Estimates for ideal, clean interfaces

At the ML-r2SCAN+rVV10 level, a tetragonal InBi(102)/D8m W5Si3(101) junction shows an ideal work of separation of 2.05 J/m2.